Rough figures, taken from calculations and perturbed at random

Task: estimate the approximate HSE06 result for interstitial P atoms in charge state +5 in Y3Al5O12 in Ia-3d (garnet).
Answer: rate-limiting migration barrier (in all three dimensions) 2.71 eV

Q: What does approximate HSE06 give for As_int carrying total charge +5 in rutile GeO2?
A: The migration energy (along [1 0 0]) is 1 eV.